Learned estimates of DFT results for possibly hypothetical materials (not first-principles results):

Calculations on CdZnTeSe (Cc) with ML-r2SCAN+rVV10 and r2SCAN yield a maximum energy harvesting figure of merit of 0.13 GPa.

Calculations on RaInCuFeO5 (P4mm) with ML-PBEsol+U yield a maximum energy harvesting figure of merit of 5.31 GPa.

With ML-r2SCAN, we obtain for AgCdGaTe3 (Cm, no. 8) a maximum energy harvesting figure of merit of 0.09 GPa.

With ML-r2SCAN+rVV10 and r2SCAN, we obtain for RaSrMgP2 (Cmc21) a maximum energy harvesting figure of merit of 4.62 GPa.

Calculations on BaSrSiO4 (P212121, no. 19) with ML-r2SCAN yield a maximum energy harvesting figure of merit of 0.13 GPa.

With ML-r2SCAN+rVV10 and r2SCAN, we obtain for ZnBiGaTeS3 (P1, no. 1) a maximum energy harvesting figure of merit of 2.20 GPa.

With ML-r2SCAN+rVV10 and r2SCAN, we obtain for Ca2MgBiAs (Cmc21, no. 36) a maximum energy harvesting figure of merit of 1.88 GPa.

Calculations on Cs3AsO3 (P213, no. 198) with ML-r2SCAN yield a maximum energy harvesting figure of merit of 0.01 GPa.

Calculations on FrCd(SO3)F (P-6c2, no. 188) with ML-r2SCAN yield a maximum energy harvesting figure of merit of 0.44 GPa.

With ML-r2SCAN, we obtain for ordered K0.5Li0.5B3O5 (Pna21, no. 33) a maximum energy harvesting figure of merit of 1.87 GPa.

Calculations on silver gallium selenide (Pna21, no. 33) with ML-r2SCAN yield a maximum energy harvesting figure of merit of 0.77 GPa.

Calculations on Na3Gd(GeO3)3 (Ama2, no. 40) with ML-r2SCAN and HSE06 yield a maximum energy harvesting figure of merit of 1.58 GPa.